According to ML-r2SCAN meta-GGA, tetragonal Ca$_{2}$Pt$_{3}$Al$_{4}$Ge (space group No. 115) has an imaginary part of the interband dielectric function at 0.5 eV of 81.

At the ML-r2SCAN+rVV10 level, monoclinic MnPRuSe$_{2}$ (space group No. 5) shows an imaginary part of the interband dielectric function at 0.5 eV of 23.

According to ML-r2SCAN meta-GGA, hexagonal Ti$_{4}$SnBiSe$_{2}$ (space group No. 187) has an imaginary part of the interband dielectric function at 0.5 eV of 52.

According to ML-r2SCAN meta-GGA, LaNiCuCr5 (space group Imm2) has an imaginary part of the interband dielectric function at 0.5 eV of 52.

At the ML-r2SCAN meta-GGA level, orthorhombic Sr$_{2}$Ni$_{2}$In (space group No. 65) shows an imaginary part of the interband dielectric function at 0.5 eV of 49.

At the ML-r2SCAN meta-GGA level, orthorhombic ScNiPb$_{2}$ (space group No. 63) shows an imaginary part of the interband dielectric function at 0.5 eV of 50.

At the ML-r2SCAN meta-GGA level, La3Bi4Sn4 (space group Immm) shows an imaginary part of the interband dielectric function at 0.5 eV of 70.

According to ML-r2SCAN meta-GGA, cubic Ti$_{3}$NbP$_{4}$ (space group No. 221) has an imaginary part of the interband dielectric function at 0.5 eV of 47.

According to ML-r2SCAN meta-GGA, Ag2HfSb (space group P4/mmm) has an imaginary part of the interband dielectric function at 0.5 eV of 19.

At the ML-r2SCAN meta-GGA level, monoclinic BaIrInGe (space group No. 12) shows an imaginary part of the interband dielectric function at 0.5 eV of 41.

At the ML-r2SCAN meta-GGA level, orthorhombic Pt$_{4}$SiPb$_{5}$ (space group No. 71) shows an imaginary part of the interband dielectric function at 0.5 eV of 76.

According to ML-r2SCAN meta-GGA, cubic CaPd$_{6}$O$_{8}$ (space group No. 225) has an imaginary part of the interband dielectric function at 0.5 eV of 7.

At the ML-r2SCAN meta-GGA level, Y2Ni3CuP4 (space group P-4m2) shows an imaginary part of the interband dielectric function at 0.5 eV of 54.

At the ML-r2SCAN meta-GGA level, Y2Mg2Sn2Au (space group P4/mmm) shows an imaginary part of the interband dielectric function at 0.5 eV of 33.

At the ML-r2SCAN meta-GGA level, CuAlTiC4 (space group Imma) shows an imaginary part of the interband dielectric function at 0.5 eV of 21.

According to ML-r2SCAN meta-GGA, trigonal MnRhZn (space group No. 164) has an imaginary part of the interband dielectric function at 0.5 eV of 46.

According to ML-r2SCAN meta-GGA, tetragonal AuMnV$_{2}$ (space group No. 123) has an imaginary part of the interband dielectric function at 0.5 eV of 49.

At the ML-r2SCAN meta-GGA level, monoclinic Mg$_{8}$Ir$_{2}$In (space group No. 12) shows an imaginary part of the interband dielectric function at 0.5 eV of 79.

At the ML-r2SCAN meta-GGA level, orthorhombic SnZrH$_{2}$ (space group No. 38) shows an imaginary part of the interband dielectric function at 0.5 eV of 27.

At the ML-r2SCAN meta-GGA level, tetragonal Zr$_{2}$Sn (space group No. 139) shows an imaginary part of the interband dielectric function at 0.5 eV of 46.

At the ML-r2SCAN meta-GGA level, Pd4Pt2Bi (space group C2/m) shows an imaginary part of the interband dielectric function at 0.5 eV of 122.

According to ML-r2SCAN meta-GGA, Y2Rh2ZnSn3 (space group Cm) has an imaginary part of the interband dielectric function at 0.5 eV of 42.

At the ML-r2SCAN meta-GGA level, monoclinic Ti$_{6}$Mn$_{2}$Zn$_{7}$C$_{3}$ (space group No. 15) shows an imaginary part of the interband dielectric function at 0.5 eV of 66.

According to ML-r2SCAN meta-GGA, tetragonal ScPd$_{2}$P$_{2}$ (space group No. 139) has an imaginary part of the interband dielectric function at 0.5 eV of 23.

According to ML-r2SCAN meta-GGA, orthorhombic Ca$_{2}$Zn$_{3}$ (space group No. 71) has an imaginary part of the interband dielectric function at 0.5 eV of 57.

According to ML-r2SCAN meta-GGA, monoclinic Ce$_{3}$MgSc$_{5}$Al$_{3}$Rh$_{9}$ (space group No. 7) has an imaginary part of the interband dielectric function at 0.5 eV of 77.

At the ML-r2SCAN meta-GGA level, cubic Y$_{6}$Al$_{2}$N (space group No. 225) shows an imaginary part of the interband dielectric function at 0.5 eV of 33.

At the ML-r2SCAN meta-GGA level, monoclinic La$_{2}$SnPt$_{2}$Zn$_{3}$ (space group No. 8) shows an imaginary part of the interband dielectric function at 0.5 eV of 58.

At the ML-r2SCAN meta-GGA level, Ca2Ir3Zn (space group R-3m) shows an imaginary part of the interband dielectric function at 0.5 eV of 66.

At the ML-r2SCAN meta-GGA level, tetragonal Al$_{2}$Y$_{2}$Sn$_{5}$ (space group No. 123) shows an imaginary part of the interband dielectric function at 0.5 eV of 122.

According to ML-r2SCAN+rVV10, rhombohedral V$_{2}$SeS$_{2}$ (space group No. 166) has an imaginary part of the interband dielectric function at 0.5 eV of 22.

According to ML-r2SCAN+rVV10, tetragonal CaSnSb$_{6}$ (space group No. 123) has an imaginary part of the interband dielectric function at 0.5 eV of 129.